1. orthorhombic La2FeNiB4 (space group Amm2): ML-r²SCAN unscreened plasma frequency 1.78 eV
2. hexagonal TaMoSi (space group P-62m): ML-r²SCAN unscreened plasma frequency 2.29 eV
3. Th2Ti3Co2MoOs3 (space group R-3m): ML-r²SCAN unscreened plasma frequency 2.76 eV
4. monoclinic TaTiAl2Zn2Sn2 (space group P2_1/m): ML-r²SCAN unscreened plasma frequency 3.19 eV
5. tetragonal Pt7SbTe2 (space group I4/mmm): ML-r²SCAN unscreened plasma frequency 4.10 eV
6. hexagonal Sc4Mn2Ga8GeRh6 (space group P-62m): ML-r²SCAN unscreened plasma frequency 2.82 eV
7. tetragonal ScVPd7Au6 (space group P-4): ML-r²SCAN unscreened plasma frequency 3.16 eV
8. SrAu6Al3 (space group P1): ML-r²SCAN unscreened plasma frequency 4.04 eV
9. HfZrNb14 (space group Cmmm): ML-r²SCAN unscreened plasma frequency 6.21 eV
10. tetragonal Sr3O (space group P-4m2): ML-r2SCAN+rVV10 unscreened plasma frequency 2.19 eV
11. orthorhombic Ce3OsSi (space group Fmmm): ML-r²SCAN unscreened plasma frequency 1.72 eV
12. tetragonal Ca2Ni3RuGe4 (space group P-4m2): ML-r²SCAN unscreened plasma frequency 4.03 eV